# Neural-network predictions for known or invented materials

[ML-HSE06] monoclinic niobia in No. 14, Sr dopant on an O site (Sr_O) (remark: further charges may be stable): acceptor level (0/-) above Ev = 3.6 eV
[ML-HSE06] rhombohedral gallium trifluoride in No. 167, H interstitial (H_i) (remark: further charges may be stable): acceptor level (0/-) above Ev = 6.7 eV
[ML-r²SCAN with HSE06 band edges] triclinic Bi25GaO39 in No. 1, Sn dopant on a Bi site (Sn_Bi) (remark: further charges may be stable): acceptor level (0/-) above Ev = 1.9 eV
[ML-PBE0] GeO2 in P42/mnm, N on O's site (remark: further charges may be stable): acceptor level (0/-) above Ev = 2.6 eV
[ML-DD-RSH-CAM] monoclinic KSb in No. 14, Si dopant on a Sb site (Si_Sb) (remark: further charges may be stable): acceptor level (0/-) above Ev = 1.1 eV
[ML-r²SCAN+rVV10 with HSE06 band edges] monoclinic GeOS in No. 14, O vacancy (V_O) (remark: further charges may be stable): acceptor level (0/-) above Ev = 3.3 eV
[ML-HSE06] tetragonal HgZnSi2P4 in No. 82, P vacancy (V_P) (remark: further charges may be stable): acceptor level (0/-) above Ev = 1.0 eV
[ML-HSE06] Na2Sc2TiS6 in C2/m, In on Na's site (remark: further charges may be stable): acceptor level (0/-) above Ev = 1.8 eV
[ML-r²SCAN+rVV10 with HSE06 band edges] orthorhombic Cs2Te3 in No. 36, N dopant on a Te site (N_Te) (remark: further charges may be stable): acceptor level (0/-) above Ev = 1.1 eV
[ML-DD-RSH-CAM] monoclinic Cu2ZnSiTeS3 in No. 8, N dopant on a Te site (N_Te) (remark: further charges may be stable): acceptor level (0/-) above Ev = 0.2 eV
[ML-HSE06] triclinic antimony(III) sulfide in No. 2, O dopant on a Sb site (O_Sb) (remark: further charges may be stable): acceptor level (0/-) above Ev = 0.9 eV
[ML-HSE06] tetragonal Co2ZnGeTe4 in No. 82, Co vacancy (V_Co) (remark: further charges may be stable): acceptor level (0/-) above Ev = 0.2 eV
[ML-r²SCAN with HSE06 band edges] tetragonal Cu4TiS4 in No. 121, C dopant on a S site (C_S) (remark: further charges may be stable): acceptor level (0/-) above Ev = 0.8 eV
[ML-r²SCAN with HSE06 band edges] orthorhombic Sr2CrO3 in No. 71, O self-interstitial (O_i) (remark: further charges may be stable): acceptor level (0/-) above Ev = 1.1 eV
[ML-r²SCAN with HSE06 band edges] tetragonal La2Ti2SnO9 in No. 141, O on the Ti site (O_Ti) (remark: further charges may be stable): acceptor level (0/-) above Ev = 1.9 eV
[ML-HSE06] orthorhombic AgCuGaAlS4 in No. 17, S vacancy (V_S) (remark: further charges may be stable): acceptor level (0/-) above Ev = 1.9 eV